We used a machine-learned model to estimate what the named method would give for every value below; these are not calculations or measurements. Some random noise has been added.

Using estimated HSE06, we find that the complex binding energy (sum of the two neutral formation energies minus that of the neutral pair) for Bi substituting for Ge paired with substitutional Cl at nearest-neighbour distance in Ge is 0.8 eV.
In this work, the interfacial segregation energy for Er5Si3 on Ge(001) with an extra vanadium atom between lattice sites at the interface (remark: an idealized interface) at the estimated r2SCAN level is about -2.0 eV.
We report the estimated r2SCAN+rVV10 relaxed work of separation (cost per unit area of detaching the film, with the impurity on the more favourable face) for Al(111) bonded to Nb-ended NbB2(0001) (aluminium diboride structure) with C at 1.7 atoms per nm² in between (remark: this method has passed no lab check, and failed one on pairs that react) as about 4.0 J/m2.
The estimated r2SCAN+rVV10 prediction for the separation energy per unit area (after relaxation, impurity kept on the side that minimizes the energy) of Fe2P-type Pd2Si(11-21) coated with Ir(111), with a sheet density of 1.9e14 F atoms per cm² at the boundary (remark: this method has passed no lab check, and failed one on pairs that react) is 2.8 J/m².
With the estimated r2SCAN functional, the interfacial dopant segregation energy for substitutional Mg on the Si site in the interfacial region of BaSi/Si(001) (remark: an idealized interface) works out to -2.77 eV.
